Zn3Ni4Si4 (space group Immm, no. 71) by ML-r²SCAN (remark: without LO-TO splitting) → maximum zone-center phonon frequency (no LO-TO splitting) 404 cm⁻¹